Estimates for ideal, clean interfaces

cubic TaIr₃(100)/hexagonal scandium diboride (11-20) stack
functional: ML-predicted r²SCAN+rVV10
work of separation: 5.1 J/m²

Pm-3m TiIr3(110) on R-3c LaAlO3(10-14)
functional: ML-predicted r²SCAN+rVV10
remark: this method failed a lab check: work of separation
work of separation: 2.2 J/m²

cubic niobium nitride (100)/hexagonal dysprosium(0001) stack
functional: ML-predicted r²SCAN+rVV10
work of separation: 2.8 J/m²

R-3m KLaS2(0001) on P-3m1 SnS2(0001)
functional: ML-predicted r²SCAN+rVV10
work of separation: 0.3 J/m²

I41md NbP(101) on Im-3m Fe(111)
functional: ML-predicted r²SCAN+rVV10
work of separation: 4 J/m²

cubic HoTl(110)/α-Ta(110) stack
functional: ML-predicted r²SCAN+rVV10
work of separation: 3.1 J/m²

titanium disilicide (021) [Cmcm]/bcc vanadium(100) stack
functional: ML-predicted r²SCAN+rVV10
work of separation: 4.4 J/m²

P63/mmc Zr2InN(0001) on Pnma LaYO3(110)
functional: ML-predicted r²SCAN+rVV10
remark: this method failed a lab check: work of separation
work of separation: 1.9 J/m²

cubic ZrRh₃(111)/fcc palladium(111) stack
functional: ML-predicted r²SCAN+rVV10
work of separation: 4.6 J/m²

rhombohedral cesium dichloroiodide (10-11)/tetragonal copper indium diselenide (101) stack
functional: ML-predicted r²SCAN+rVV10
work of separation: 0.7 J/m²

P-3m1 Sb2Te(0001) on P6/mmm NbAu2(10-10)
functional: ML-predicted r²SCAN+rVV10
work of separation: 2.1 J/m²

iridium(111)/MnP-type nickel monosilicide (210) interface
functional: ML-predicted r²SCAN+rVV10
remark: this method has passed no lab check, and failed one on pairs that react
work of separation: 4.1 J/m²